ML-r2SCAN predicts that the (120) facet of orthorhombic Li3NbO3 (lithium niobium oxide) in Pmn2_1 has an ionisation energy of 2.30 eV. ML-r2SCAN+rVV10 predicts that the (03-1) facet of triclinic Cs7RbSr4Cl16 (cesium rubidium strontium chloride) in P1 has an ionisation energy of 6.16 eV. ML-r2SCAN predicts that the (100) facet of tetragonal Li2BeSnS4 (lithium beryllium tin sulfide) in I-42m has an ionisation energy of 6.58 eV. ML-r2SCAN+rVV10 gives the (110) surface of BeGaPSe in P2221 an ionisation energy of 5.85 eV. ML-r2SCAN+rVV10 predicts that the (010) facet of orthorhombic PbIn2Te4 (lead indium telluride) in Cccm has an ionisation energy of 5.06 eV. ML-r2SCAN gives the (0001) surface of Gd3ScO6 in R-3 an ionisation energy of 4.27 eV. ML-r2SCAN+U predicts that the (010) facet of monoclinic La4Zn3O9 (lanthanum zinc oxide) in Cc has an ionisation energy of 4.86 eV. ML-r2SCAN predicts that the (001) surface of Ga(NO2)(NO3)4 in P21/c has an ionisation energy of 8.32 eV. ML-r2SCAN predicts that the (100) facet of tetragonal TlSn2Cl5 (thallium tin chloride) in I4/mcm has an ionisation energy of 6.65 eV. ML-r2SCAN predicts that the (102) chalcopyrite lithium aluminum telluride surface has an ionisation energy of 5.68 eV. ML-r2SCAN predicts that the (001) facet of triclinic BiInNb2O8 (bismuth indium niobium oxide) in P-1 has an ionisation energy of 6.65 eV. ML-r2SCAN+rVV10 predicts that the (0001) surface of Sr3(AsSe4)2 in R-3m has an ionisation energy of 4.29 eV. ML-r2SCAN gives the (110) surface of CaWS4 in I41/a an ionisation energy of 6.46 eV. ML-r2SCAN+rVV10 gives the (12-1) facet of monoclinic CsRb3Ag2P2 (cesium rubidium silver phosphide) in Pm an ionisation energy of 2.10 eV. ML-r2SCAN+U+rVV10 gives the (0001) surface of BiGaO3 in R-3 an ionisation energy of 5.02 eV. ML-r2SCAN predicts that the (10-1) surface of CuN2O6 in Cmmm has an ionisation energy of 7.36 eV. ML-r2SCAN+rVV10 gives the (10-14) surface of RbLaSe2 in R-3m an ionisation energy of 4.77 eV. ML-r2SCAN gives the (01-12) facet of rhombohedral Mg12BeS13 (magnesium beryllium sulfide) in R3 an ionisation energy of 6.35 eV. ML-r2SCAN+rVV10 predicts that the (100) tetragonal F4 I1 Tl1 surface in I4/mcm has an ionisation energy of 7.04 eV. ML-r2SCAN+rVV10 gives the (010) monoclinic Ca2 Ge1 N4 Sn1 surface in Pc an ionisation energy of 4.01 eV. ML-r2SCAN+U+rVV10 predicts that the (103) triclinic As6 O11 surface in P-1 has an ionisation energy of 6.84 eV. ML-r2SCAN predicts that the (3-2-18) surface of Ag2HfO3 in R3 has an ionisation energy of 5.53 eV. ML-r2SCAN+rVV10 gives the (0001) surface of GaHfSe3 in P-3m1 an ionisation energy of 5.79 eV. ML-r2SCAN gives the (110) alluaudite-type NaFe3(PO4)3 surface an ionisation energy of 5.43 eV. ML-r2SCAN+U predicts that the (121) facet of orthorhombic scandium chromite (ScCrO3) in Pnma has an ionisation energy of 5.61 eV. ML-r2SCAN+U predicts that the (010) facet of orthorhombic lithium magnesium orthosilicate (Li2MgSiO4) in Pmn2_1 has an ionisation energy of 6.34 eV. ML-r2SCAN predicts that the (113) facet of triclinic Na6UW4O18 (sodium uranium tungsten oxide) in P-1 has an ionisation energy of 6.73 eV. ML-r2SCAN+U+rVV10 gives the (001) facet of tetragonal barium peroxide (BaO2) in I4/mmm an ionisation energy of 4.85 eV. ML-r2SCAN predicts that the (001) facet of orthorhombic In2HfO5 (indium hafnium oxide) in Pbam has an ionisation energy of 6.88 eV. ML-r2SCAN+rVV10 predicts that the (11-20) facet of rhombohedral zinc telluride (ZnTe) in R3m has an ionisation energy of 5.44 eV. ML-r2SCAN predicts that the (10-14) facet of rhombohedral SrZrN2 (strontium zirconium nitride) in R-3m has an ionisation energy of 2.93 eV. ML-r2SCAN gives the (100) facet of orthorhombic titanium orthosilicate (TiSiO4) in Cmmm an ionisation energy of 7.80 eV.